Surrogate-model predictions

- MgSiN2(100) grown on monoclinic BiVO4(11-1): ML-predicted r2SCAN+rVV10 work of separation W_sep 1.9 J/m2
- HfTe5(010) grown on Zr5Ge3(0001): ML-predicted r2SCAN+rVV10 work of separation W_sep 1.9 J/m2
- NbAu2(10-11) grown on V5Si3(101): ML-predicted r2SCAN+rVV10 work of separation W_sep 3.5 J/m2
- ZrSiO4(110) grown on SrZrN2(10-14): ML-predicted r2SCAN+rVV10 work of separation W_sep 1 J/m2
- TmTl(111) grown on NdTe(100): ML-predicted r2SCAN+rVV10 work of separation W_sep 1.2 J/m2
- Fm-3m KF(100) on F-43m BN(110): ML-predicted r2SCAN+rVV10 work of separation W_sep 0.7 J/m2
- Pnnm OsP2(101) on P4/nmm BiOBr(001): ML-predicted r2SCAN+rVV10 work of separation W_sep 0.2 J/m2
- Nb21S8(110) grown on CuAl2(101): ML-predicted r2SCAN+rVV10 work of separation W_sep 3.9 J/m2